Learned estimates of DFT results (not first-principles results):

When AgAlSe2(101) [I-42d] on SrP(10-10) [P-62m] is calculated with ML-r²SCAN+rVV10 (remark: this method failed a lab check), the interfacial work of separation is 1.3 J/m^2.
When PbSe(111) [Fm-3m] on AgInS2(101) [I-42d], coincidence cell 2 is calculated with ML-r²SCAN+rVV10 (remark: this method failed a lab check), the interfacial work of separation is 0.5 J/m^2.
We ran ML-r²SCAN+rVV10 on Tl2BeF4(001) [Pnma] on ZnGa2O4(110) [Fd-3m] (remark: this method failed a lab check) and found that its interfacial work of separation is 0.9 J/m^2.
When BaSnO3(100) [Pm-3m] on Sc2Se3(001) [Fddd] is calculated with ML-r²SCAN+rVV10 (remark: this method failed a lab check), the interfacial work of separation is 1.5 J/m^2.
We ran ML-r²SCAN+rVV10 on Ag(100) [Fm-3m] on MgGeP2(110) [I-42d] (remark: this method failed a lab check) and found that its interfacial work of separation is 1.3 J/m^2.
We ran ML-r²SCAN+rVV10 on Immm CsS(011) on Fm-3m KF(100) (remark: this method failed a lab check) and found that its interfacial work of separation is 0.2 J/m^2.
We ran ML-r²SCAN+rVV10 on AgScSe2(10-10) [P-3m1] on MoTe2(0001) [P6_3/mmc] (remark: this method failed a lab check) and found that its interfacial work of separation is 0.3 J/m^2.
When TiSi2(010) [Cmcm] on W(100) [Im-3m] is calculated with ML-r²SCAN+rVV10 (remark: this method failed a lab check), the interfacial work of separation is 5.2 J/m^2.
We ran ML-r²SCAN+rVV10 on RbNdS2(10-14) [R-3m] on Ta(111) [Im-3m] (remark: this method failed a lab check) and found that its interfacial work of separation is 1.6 J/m^2.
When Sm2O2Te(102) [I4/mmm] on P(010) [Cmce] is calculated with ML-r²SCAN+rVV10 (remark: this method failed a lab check), the interfacial work of separation is 0.5 J/m^2.
We ran ML-r²SCAN+rVV10 on KBr(100) [Fm-3m] on Li2CN2(101) [I4/mmm] (remark: this method failed a lab check) and found that its interfacial work of separation is 0.3 J/m^2.
When R3m GeTe(11-20) on Fm-3m BaO(100) is calculated with ML-r²SCAN+rVV10 (remark: this method failed a lab check), the interfacial work of separation is 0.5 J/m^2.
When I41/amd Mg2NF(001) on I-4 Ni3P(101) is calculated with ML-r²SCAN+rVV10 (remark: this method failed a lab check), the interfacial work of separation is 1.9 J/m^2.
We ran ML-r²SCAN+rVV10 on TiTc(110) [Pm-3m] on NaF(100) [Fm-3m] (remark: this method failed a lab check) and found that its interfacial work of separation is 0.5 J/m^2.
When CaMg2Sb2(0001) [P-3m1] on Nb5Se4(110) [I4/m] is calculated with ML-r²SCAN+rVV10 (remark: this method failed a lab check), the interfacial work of separation is 0.9 J/m^2.
When Ti5Al2C3(0001) [R-3m] on Ag2SO4(001) [Fddd] is calculated with ML-r²SCAN+rVV10 (remark: this method failed a lab check), the interfacial work of separation is 3.4 J/m^2.
We ran ML-r²SCAN+rVV10 on Sb2Te(0001) [P-3m1] on Ti(10-10) [P6_3/mmc] (remark: this method failed a lab check) and found that its interfacial work of separation is 2.8 J/m^2.
When P21/c As2Se3(010) on Fd-3m MgAl2O4(100) is calculated with ML-r²SCAN+rVV10 (remark: this method failed a lab check), the interfacial work of separation is 0.7 J/m^2.
When Cs2PbCl6(111) [Fm-3m] on Ga2O3(01-12) [R-3c] is calculated with ML-r²SCAN+rVV10 (remark: this method failed a lab check), the interfacial work of separation is 0.4 J/m^2.
When Ca4Sb2O(001) [I4/mmm] on CaCrO4(101) [I4_1/amd] is calculated with ML-r²SCAN+rVV10 (remark: this method failed a lab check), the interfacial work of separation is 0.9 J/m^2.
When SrWO4(101) [I4_1/a] on GaN(110) [F-43m] is calculated with ML-r²SCAN+rVV10 (remark: this method failed a lab check), the interfacial work of separation is 0.9 J/m^2.
When CaCd2P2(0001) [P-3m1] on BaSiF6(11-20) [R-3m] is calculated with ML-r²SCAN+rVV10 (remark: this method failed a lab check), the interfacial work of separation is 0.3 J/m^2.
We ran ML-r²SCAN+rVV10 on TiSb2(110) [I4/mcm] on CdCN2(01-12) [R-3m] (remark: this method failed a lab check) and found that its interfacial work of separation is 1.0 J/m^2.
When MoO3(100) [Pnma] on InP(110) [F-43m] is calculated with ML-r²SCAN+rVV10 (remark: this method failed a lab check), the interfacial work of separation is 0.4 J/m^2.